PdSb₂F₈ [C2/m] by ML-r2SCAN+rVV10 -> effective mass of a hole (m*h) 5.0 m_0
Ag₂Ba₂SeSF₂ [P4mm], substitutional K on the Ba site by ML-hybrid DFT (HSE06) (remark: further charges may be stable) -> (−/0) charge transition level above the VBM 0.03 eV
germanium–AlP₀.₂₅As₀.₇₅ heterointerface on GaAs(001) by ML-HSE06+SOC (remark: this method failed a lab check) -> conduction band lineup (AlAs₀.₇₅P₀.₂₅ measured from Ge) -0.14 eV
glassy Si₀.₁₁As₀.₂Sb₀.₀₇Se₀.₆₂ by an ML model of a learned potential -> mass density ρm 4.00 g/cm3
Si₃C₂S₂ [P4₂/nmc] by ML-r2SCAN+D4 -> mean κ_lat at 300 K with no phonon–isotope scattering (r2SCAN phonon BTE) 126 W/(m·K)
In₅Sr₃ [Cmcm] by ML-DFT (r2SCAN) -> bulk resistivity at room temperature 40.7 μΩ·cm
In₂As₂P₄Se₉ [P4₁] by ML-r2SCAN+rVV10 -> conduction-band effective mass 0.80 m_0
BiBaBS₄ [C2/m], (100) slab by ML-DFT (r2SCAN) -> IP 5.62 eV
Au₁₀Sn₃Mg₃Eu₆ [P4₂/mmc] by ML-DFT (r2SCAN) -> incompressibility 65 GPa
Fr2Se [Pnma], (001) surface by ML-r2SCAN+rVV10 -> γ_surf 0.26 J/m²
Bi₃ScYN₄O [C2/m], (201) slab by ML-r2SCAN+rVV10 -> electron work function 3.74 eV
glassy In₀.₃₃Te₀.₂₇S₀.₄ by ML-r2SCAN+rVV10 (remark: a learned potential made the glass) -> material density 5.03 g/cm3
glassy Te₀.₆₃Ti₀.₃₂Al₀.₀₅O₁.₉₇₅ by ML-r2SCAN with HSE06's shift (remark: a learned potential made the glass; this method failed a lab check) -> predicted band gap energy by the Tauc method 3.60 eV
IrLi₂Cl₆ [R3̄] by ML-hybrid DFT (HSE06) -> predicted band-gap energy 0.98 eV
TiAl₂/InAlP₂(110) by ML-r2SCAN with HSE06 band edges (remark: this method failed a lab check) -> electron injection barrier 0.83 eV
amorphous hafnium silicate/crystalline Ti₃VC₄ interface, with 7 O/nm² at the interface by ML-DFT (r2SCAN) (remark: a learned potential made the glass; this method failed a lab check) -> effective gate work function φm,eff 4.16 eV